Estimated by a model fitted to DFT

Q: What does surrogate HSE06 give for the Br-F pair (Br_O–F_O) in cubic scandium oxide (remark: shallow levels aren't counted)?
A: The transition level (+2/0) below Ec is 0.96 eV.

Task: estimate the estimated HSE06 result for the Al-Sc pair (Al_Sn–Sc_Sn) in alpha-tin monoxide (P4/nmm) (remark: shallow levels aren't counted).
Answer: transition level (+2/0) below Ec 0.57 eV

Q: What does ML-predicted HSE06 give for the Ga-N pair (Ga_Si–N_O) in hafnon (hafnium silicate) (remark: shallow levels aren't counted)?
A: The double acceptor level (-1/-2) below Ec is 3.79 eV.

Q: What does surrogate HSE06 give for the As-K pair (As_C–K_i) in cubic diamond (carbon) (remark: shallow levels aren't counted)?
A: The donor level (+1/0) below Ec is 1.16 eV.

Q: What does ML-estimated HSE06 give for Mg on Si's site next to interstitial O in alpha-quartz SiO2 (P3221) (remark: shallow levels aren't counted)?
A: The double acceptor level (-1/-2) below Ec is 3.38 eV.

Q: What does ML-HSE06 give for the Ag-Ba pair (Ag_Hf–Ba_Hf) in m-hafnium oxide (remark: shallow levels aren't counted)?
A: The transition level (-3/-4) below Ec is 3.06 eV.

Q: What does ML-HSE06 give for the Al-As pair (Al_Zn–As_Ga) in IGZO (P2/m) (modeled as an ordered alloy) (remark: shallow levels aren't counted)?
A: The transition level (+3/+1) below Ec is 0.63 eV.

Task: estimate the surrogate HSE06 result for the B-F pair (B_C–F_C) in 4H-silicon carbide (remark: shallow levels aren't counted).
Answer: transition level (+2/0) below Ec 1.73 eV

Q: What does surrogate HSE06 give for the N-Li pair (N_O–Li_i) in tetragonal germanium dioxide (remark: shallow levels aren't counted)?
A: The donor level (+1/0) below Ec is 2.2 eV.

Task: estimate the ML-predicted HSE06 result for the Be-Na pair (Be_Ga–Na_Ga) in monoclinic gallium oxide (remark: shallow levels aren't counted).
Answer: double acceptor level (-1/-2) below Ec 2.29 eV

Q: What does estimated HSE06 give for the vacancy-C pair (Vac_O–C_i) in hexagonal lanthanum oxide (P-3m1) (remark: shallow levels aren't counted)?
A: The transition level (+2/0) below Ec is 2.31 eV.

Task: estimate the ML-estimated HSE06 result for the Cu-Cu pair (Cu_i–Cu_i) in sapphire (alumina) (remark: shallow levels aren't counted).
Answer: transition level (+5/+4) below Ec 7.89 eV

Task: estimate the ML-estimated HSE06 result for the C-Ta pair (C_O–Ta_Zn) in wurtzite zinc oxide (P6_3mc) (remark: shallow levels aren't counted).
Answer: double donor level (+2/+1) below Ec 0.78 eV

Task: estimate the ML-HSE06 result for the Ba-Se pair (Ba_Al–Se_As) in zinc-blende aluminum arsenide (remark: shallow levels aren't counted).
Answer: donor level (+1/0) below Ec 1.69 eV

Q: What does ML-estimated HSE06 give for the Co-F pair (Co_i–F_i) in alpha-gallium nitride (remark: shallow levels aren't counted)?
A: The double donor level (+2/+1) below Ec is 2.59 eV.

Q: What does ML-estimated HSE06 give for the Zr-C pair (Zr_Ti–C_i) in anatase titanium dioxide (I4_1/amd) (remark: shallow levels aren't counted)?
A: The transition level (+4/+2) below Ec is 0.74 eV.